Estimates from a network trained on simulations for possibly hypothetical materials (not first-principles results)

formula, space group, case, functional, γ_surf [J m-2]
Co2NbIn, Fm-3m, (110)-oriented surface, ML-r2SCAN, 2.15
ordered Mg0.5Zn0.5Ge, Cmcm, (021)-oriented surface, ML-r2SCAN, 0.59